Estimated by a model fitted to DFT

surrogate r2SCAN+rVV10 predicts that Na(110)/Y2Si2O7(110) (remark: this method failed a lab check: a work of adhesion's change between two substrates) has a work of separation of 0.65 J/m².

surrogate r2SCAN+rVV10 gives a cubic Ir(100)/tetragonal Mo2B(001) stack a work of separation of 7.02 J/m².

surrogate r2SCAN+rVV10 gives P63/mmc Mg(0001) on Fm-3m Pt(111) a work of separation of 3.78 J/m².

surrogate r2SCAN+rVV10 gives a monoclinic Nb2O5(001)/half-Heusler ThNiSn(110) stack a work of separation of 1.95 J/m².

surrogate r2SCAN+rVV10 predicts that an orthorhombic SrSn(111)/scheelite CaWO4(101) stack (remark: this method failed a lab check: work of separation) has a work of separation of 0.61 J/m².

surrogate r2SCAN+rVV10 predicts that a hexagonal AlB2(10-12)/orthorhombic OsAs2(101) stack (remark: this method failed a lab check: work of separation) has a work of separation of 2.49 J/m².

surrogate r2SCAN+rVV10 predicts that Im-3m Mo(110) on Pnma PtSi(011) has a work of separation of 3.72 J/m².

surrogate r2SCAN+rVV10 gives an orthorhombic Cu3Sn(021)/orthorhombic Bi2TeO6(110) stack (remark: this method failed a lab check: work of separation) a work of separation of 1.49 J/m².

surrogate r2SCAN+rVV10 predicts that Fdd2 Y3Ge5(001) on Pm-3m NbO(100) has a work of separation of 3.81 J/m².

surrogate r2SCAN+rVV10 predicts that Zr(0001)/VN(110) (remark: this method has passed no lab check, and failed one on pairs that react) has a work of separation of 4.79 J/m².

surrogate r2SCAN+rVV10 gives a monoclinic Gd3BiO3(20-1)/β-YSF(0001) stack a work of separation of 1.62 J/m².

surrogate r2SCAN+rVV10 gives a cubic ScSb(100)/rhombohedral Ge4As2Te7(0001) stack (remark: this method failed a lab check: work of separation) a work of separation of 0.39 J/m².